Learned estimates of DFT results for possibly hypothetical materials.

Formula & Symmetry & Case & Method & Remark & Donor ionization energy (+/0) [eV] \\
\hline
rhombohedral Cs$_{2}$Ba$_{2}$SrO$_{4}$ & R3m, No. 160 & Sr-on-Cs antisite defect & ML-r2SCAN with HSE06 band edges & further charges may be stable & 0.0 \\